Estimated by a model fitted to DFT

compound & symmetry & case & functional & remark & result \\
\hline
wurtzite GaN & - & interstitial zirconium diffusion, q = +3 & estimated HSE06 & - & migration barrier 1.72 eV \\
4H-SiC & P63mc & B on Si's site next to Mg on Si's site & ML-HSE06 & shallow levels aren't counted & donor level (0/+) above E$_v$ 0.13 eV \\
C & Fd-3m & N on C's site next to interstitial Cu & surrogate HSE06 & shallow levels aren't counted & donor level (0/+) above E$_v$ 1.8 eV \\
ordered zinc-blende Si$_{0.5}$Ge$_{0.5}$ & - & interstitial aluminum diffusion, q = +3 & estimated HSE06 & - & migration barrier 0.92 eV \\
Si2N2O & Cmc21 & F on O's site next to interstitial Na & ML-HSE06 & shallow levels aren't counted & transition level (0/2+) above E$_v$ 2.74 eV \\
monoclinic HfO$_2$ & - & interstitial ruthenium diffusion, q = +3 & ML-r2SCAN & - & migration barrier 3.32 eV \\
2H-AlN & - & tantalum–gallium defect pair (Ta$_\text{Al}$–Ga$_\text{Al}$) & surrogate HSE06 & - & binding energy (E$_F$ at the CBM, energy cost of separating the pair) 0.19 eV \\
zinc-blende ZnS & F$\bar{4}$3m & copper–strontium defect pair (Cu$_\text{i}$–Sr$_\text{Zn}$) & surrogate HSE06 & - & binding energy ((Sr$_\text{Zn}$–Cu$_\text{i}$)$^{2+}$ from Sr$_\text{Zn}^{0}$ + Cu$_\text{i}^{2+}$, energy cost of separating the pair) 0.19 eV \\
θ-Al2O3 & C2/m & Ga on Al's site next to Se on O's site & estimated HSE06 & shallow levels aren't counted & double donor level (+/2+) above E$_v$ 0.95 eV \\
diamond cubic Si & - & scandium–aluminum defect pair (Sc$_\text{Si}$–Al$_\text{Si}$) & ML-predicted HSE06 & - & binding energy (E$_F$ at the CBM, energy cost of separating the pair) -0.46 eV \\
β-Ga$_2$O$_3$ & - & manganese–gallium defect pair (Mn$_\text{i}$–Ga$_\text{i}$) & ML-estimated HSE06 & - & binding energy ((Ga$_\text{i}$–Mn$_\text{i}$)$^{+}$ from Ga$_\text{i}^{+}$ + Mn$_\text{i}^{0}$, energy cost of separating the pair) 0.56 eV \\
hexagonal La$_2$O$_3$ & - & carbon–carbon defect pair (C$_\text{La}$–C$_\text{La}$) & ML-HSE06 & shallow levels aren't counted & transition level (2−/0) above E$_v$ 3.8 eV \\
BAs & F-43m & Ru migration by the interstitial mechanism, zinc-blende, charge 0 & surrogate HSE06 & - & migration barrier 1.86 eV \\
bixbyite Sc$_2$O$_3$ & - & interstitial germanium diffusion, q = +4 & ML-estimated r2SCAN & - & migration barrier 1.94 eV \\
bixbyite In2O3 & Ia-3 & Re on In's site next to a vacancy of In & estimated HSE06 & - & binding energy ((Re$_\text{In}$–V$_\text{In}$)$^{4+}$ from Re$_\text{In}^{4+}$ + V$_\text{In}^{0}$, energy cost of separating the pair) 1.08 eV \\
fluorite CaF$_2$ & - & copper–potassium defect pair (Cu$_\text{i}$–K$_\text{Ca}$) & estimated HSE06 & - & binding energy ((K$_\text{Ca}$–Cu$_\text{i}$)$^{+}$ from K$_\text{Ca}^{-}$ + Cu$_\text{i}^{2+}$, energy cost of separating the pair) 1.17 eV \\